amorphous Nb17.1Hf11Si2.4O69.5 by ML-r2SCAN+rVV10 (remark: a learned potential made the glass) => ΔE_f -3.14 eV atom⁻¹
amorphous FeGeB (atomic ratio Fe:Ge:B = 51:19:30) by ML-r²SCAN (remark: a learned potential made the glass) => ΔE_f 0.10 eV atom⁻¹
amorphous Al17.2Si13.3Zn8.6O60.9 by ML-r2SCAN+rVV10 (remark: a learned potential made the glass) => ΔE_f -2.81 eV atom⁻¹
amorphous La27.2Al10.8B2O60 by ML-r2SCAN+rVV10 (remark: a learned potential made the glass) => ΔE_f -3.55 eV atom⁻¹
amorphous In13W11.4Sn7.3O68.3 by ML-r2SCAN+rVV10 (remark: a learned potential made the glass) => ΔE_f -1.99 eV atom⁻¹
amorphous Zn79Sn14Ga7 oxide by ML-r2SCAN+rVV10 (remark: a learned potential made the glass) => ΔE_f -1.62 eV atom⁻¹
amorphous B41Zr46Al13 by ML-r²SCAN (remark: a learned potential made the glass) => ΔE_f -0.39 eV atom⁻¹
B-La-Al-O glass (cation ratio B:La:Al = 50:41:9) by ML-r2SCAN+rVV10 (remark: a learned potential made the glass) => ΔE_f -3.22 eV atom⁻¹
amorphous Hf14.9Nb9.4Mg6.9Al3.5O65.3 by ML-r2SCAN+rVV10 (remark: a learned potential made the glass) => ΔE_f -3.30 eV atom⁻¹
amorphous Pb56Al44 oxide by ML-r2SCAN+rVV10 (remark: a learned potential made the glass) => ΔE_f -2.16 eV atom⁻¹
amorphous YW (atomic ratio Y:W = 58:42) by ML-r²SCAN (remark: a learned potential made the glass) => ΔE_f 0.37 eV atom⁻¹
amorphous In49Ga35Al10Zn6 oxide by ML-r2SCAN+rVV10 (remark: a learned potential made the glass) => ΔE_f -1.99 eV atom⁻¹